Surrogate-model predictions

Crystal; Theory; Remark; W_sep [J/m²]
tetragonal Ti₂N(110)/cubic NiMnSb(111); surrogate r²SCAN+rVV10; -; 3.6
N-terminated antiperovskite-type Ti₃AlN(001)–Cu(001) interface; surrogate r²SCAN+rVV10; this method has passed no lab check, and failed one on pairs that react; 2.62
cubic ScB₁₂(111)/cubic RuTe₂(111); surrogate r²SCAN+rVV10; this method failed a lab check: work of separation; 2.33
W-terminated tungsten carbide-type WC(0001)–Zr(0001) interface; surrogate r²SCAN+rVV10; this method has passed no lab check, and failed one on pairs that react; 4.53
cubic Ti₂C(111)/cubic TaN(100); surrogate r²SCAN+rVV10; -; 3.96
orthorhombic Pt₃Ge₂(100)/cubic Pt(110); surrogate r²SCAN+rVV10; -; 3.55
orthorhombic ScGe(001)/orthorhombic Ti₉Se₂(010); surrogate r²SCAN+rVV10; -; 1.82
orthorhombic perovskite-type SrHfO₃(001)–Fe(110) interface; surrogate r²SCAN+rVV10; this method failed a lab check: a work of adhesion's change between two substrates; 1.7
cubic Nb₃Sn(100)/cubic Sr₃BiN(100); surrogate r²SCAN+rVV10; this method failed a lab check: work of separation; 1.89
hexagonal Ta₂AlC(0001)/cubic InP(110); surrogate r²SCAN+rVV10; this method failed a lab check: work of separation; 3.01
Pm-3m SrHg(111) on Cmcm ZrSi2(010); surrogate r²SCAN+rVV10; -; 1.75
Pm-3m TbMg(110) on Pm-3m VTc(111); surrogate r²SCAN+rVV10; -; 3.21
monoclinic NdS₂(100)/tetragonal PbTiO₃(100); surrogate r²SCAN+rVV10; -; 1.4
hexagonal ThNi₂(101̄0)/monoclinic In₆S₇(101); surrogate r²SCAN+rVV10; this method failed a lab check: work of separation; 2.58
Pnma NiSi(001) on Pnma MoO3(100); surrogate r²SCAN+rVV10; this method failed a lab check: work of separation; 1.57
orthorhombic Al₄CO₄(110)/rhombohedral TeO₃(101̄1); surrogate r²SCAN+rVV10; -; 2.56